Estimates for ideal, clean interfaces

Calculations on C2/m cobalt monogermanide (110) grown on Pm-3m cobalt aluminide (110) with surrogate r²SCAN+rVV10 yield a work per unit area to separate the interface into two free surfaces of 3.7 J m⁻².

With surrogate r²SCAN+rVV10, we obtain for P42/mnm tantalum dioxide (110) grown on P4/nmm bismuth oxychloride (001) (remark: this method failed a lab check: work of separation) a work per unit area to separate the interface into two free surfaces of 0.6 J m⁻².

Calculations on Fm-3m terbium arsenide (100) grown on Fm-3m tantalum nitride (100) with surrogate r²SCAN+rVV10 yield a work per unit area to separate the interface into two free surfaces of 1.5 J m⁻².

Calculations on I41/amd MoB(001) on P4mm BaTiO3(100) with surrogate r²SCAN+rVV10 (remark: this method failed a lab check: work of separation) yield a work per unit area to separate the interface into two free surfaces of 1.6 J m⁻².